Crystal  Method  Remark  Work of separation [J/m²]
Ni(001) bonded to HfN(001)  ML-r2SCAN+rVV10  this method failed a lab check  3.7
Ce(001) bonded to VC(110)  ML-r2SCAN+rVV10  this method failed a lab check  4.4
Pb(001) bonded to LaGaO₃(100)  ML-r2SCAN+rVV10  this method failed a lab check  0.5
Mo(110) on PtSi(011) (MnP structure)  ML-r2SCAN+rVV10  this method failed a lab check  3.7
Os(0001) on ReB2(10−10) (rhenium diboride structure)  ML-r2SCAN+rVV10  this method failed a lab check  5.4
K(110) bonded to MgF₂(101)  ML-r2SCAN+rVV10  this method failed a lab check  0.3
Bi(0001) bonded to ReO₃(110)  ML-r2SCAN+rVV10  this method failed a lab check  0.4
Bi(0001) bonded to Mg-terminated MgB₂(0001)  ML-r2SCAN+rVV10  this method failed a lab check  0.8
Ir(111) bonded to TiC(001)  ML-r2SCAN+rVV10  this method failed a lab check  3.6
Ni(111) bonded to KBr(001)  ML-r2SCAN+rVV10  this method failed a lab check  0.5
Zn(0001) on TiSi-ended Ti5Si3(10−11) (Mn5Si3 structure)  ML-r2SCAN+rVV10  this method failed a lab check  2.4
W(110) bonded to WO₂(100)  ML-r2SCAN+rVV10  this method failed a lab check  2.8
Zn(0001) on Sr-ended SrZrO3(101) (orthorhombic perovskite structure)  ML-r2SCAN+rVV10  this method failed a lab check  0.9
Li(110) on LaOBr(001) (matlockite structure)  ML-r2SCAN+rVV10  this method failed a lab check  0.3
NiAl(110) bonded to B-terminated TiB₂(0001)  ML-r2SCAN+rVV10  this method failed a lab check  4.0
Cu₃Au(111) bonded to Si-terminated W₅Si₃(110)  ML-r2SCAN+rVV10  this method failed a lab check  2.7
Sn(100) bonded to CaF₂(110)  ML-r2SCAN+rVV10  this method failed a lab check  0.3
Cu(111) bonded to α-silicon nitride-structured Si₃N₄(10−10)  ML-r2SCAN+rVV10  this method failed a lab check  1.9
Ta(110) bonded to TiSi(001)  ML-r2SCAN+rVV10  this method failed a lab check  4.0
Be(0001) bonded to Pd₂Si(10−11)  ML-r2SCAN+rVV10  this method failed a lab check  2.7
Pb(111) bonded to ScPO₄(100)  ML-r2SCAN+rVV10  this method failed a lab check  0.4
Re(0001) on TeO2(101) (paratellurite structure)  ML-r2SCAN+rVV10  this method failed a lab check  1.7
Sc(0001) bonded to MgO(110)  ML-r2SCAN+rVV10  this method failed a lab check  2.5
Mo(110) bonded to RuO₂(100)  ML-r2SCAN+rVV10  this method failed a lab check  4.5